# Surrogate-model predictions for possibly hypothetical materials

orthorhombic RbLuZnSe3 in Cmcm, neutral vacant selenium site, Se-rich growth conditions
functional: ML-r²SCAN+rVV10
ΔE_f: 3.34 eV

trigonal Pb2GaSiSe4 in P-3m1, neutral vacant selenium site, Se-rich growth conditions
functional: ML-HSE06
ΔE_f: 1.71 eV

BiSbTe3 in Pnma, neutral Bi vacancy, Bi-rich
functional: ML-r²SCAN+rVV10
ΔE_f: 1.89 eV

KMg4Bi3 in P4/mmm, neutral K vacancy, K-rich
functional: ML-r²SCAN+rVV10
ΔE_f: 1.82 eV

Na2ZrSn2O7 in P-1, neutral O vacancy, O-rich
functional: ML-r²SCAN
ΔE_f: 4.25 eV

monoclinic Pr2BeTaO6 in P2_1/c, neutral vacant oxygen site, O-rich growth conditions
functional: ML-r²SCAN
ΔE_f: 6.18 eV

tetragonal Zr2TiPt4Sb4 in I-42m, neutral vacant titanium site, Ti-rich growth conditions
functional: ML-r²SCAN
ΔE_f: 3.96 eV

monoclinic Y4N2Se2S in C2/m, neutral vacant yttrium site, Y-rich growth conditions
functional: ML-r²SCAN
ΔE_f: 8.31 eV

tetragonal Tb2PbTe in I4_1/amd, neutral vacant tellurium site, Te-rich growth conditions
functional: ML-r²SCANh
ΔE_f: 4.66 eV

monoclinic La3BiO3 in C2/m, neutral vacant bismuth site, Bi-rich growth conditions
functional: ML-r²SCAN
ΔE_f: 3.20 eV

tetragonal Al2Ga2CuAu in P4mm, neutral vacant copper site, Cu-rich growth conditions
functional: ML-r²SCAN
ΔE_f: 0.94 eV

orthorhombic Pd2CuAg3 in Pnma, neutral vacant palladium site, Pd-rich growth conditions
functional: ML-r²SCAN
ΔE_f: 1.05 eV

orthorhombic Ag2RuO4 in Pnma, neutral vacant oxygen site, O-rich growth conditions
functional: ML-r²SCAN+U
ΔE_f: 1.64 eV

monoclinic GaAl2As3 in Cc, neutral vacant aluminum site, Al-rich growth conditions
functional: ML-r²SCAN
ΔE_f: 4.51 eV

monoclinic La2V2N3 in C2/m, neutral vacant nitrogen site, N-rich growth conditions
functional: ML-r²SCAN
ΔE_f: 3.59 eV

Ir3Pt7 in Im-3m, neutral Ir vacancy, Ir-rich
functional: ML-r²SCAN
ΔE_f: 0.28 eV

hexagonal YRh3P2 in P6/mmm, neutral vacant yttrium site, Y-rich growth conditions
functional: ML-r²SCAN
ΔE_f: 3.31 eV

BaLu2Mg2O6 in P-3m1, neutral O vacancy, O-rich
functional: ML-r²SCAN+U
ΔE_f: 6.58 eV

PrLuO3 in Pnma, neutral O vacancy, O-rich
functional: ML-r²SCAN
ΔE_f: 6.96 eV

orthorhombic HfSb2 (hafnium diantimonide) in Fddd, neutral vacant hafnium site, Hf-rich growth conditions
functional: ML-r²SCAN
ΔE_f: 2.62 eV

orthorhombic ScP2 in Imma, neutral vacant scandium site, Sc-rich growth conditions
functional: ML-r²SCAN
ΔE_f: 5.19 eV

Rb3MnBe2C9N9 in P-43m, neutral N vacancy, N-rich
functional: ML-GGA-PBEsol
ΔE_f: 3.22 eV

monoclinic Ca2Pd2Pt in C2/c, neutral vacant platinum site, Pt-rich growth conditions
functional: ML-r²SCAN
ΔE_f: 2.04 eV

In2Bi2PdSe5 in Imma, neutral Pd vacancy, Pd-rich
functional: ML-r²SCAN+rVV10
ΔE_f: 0.91 eV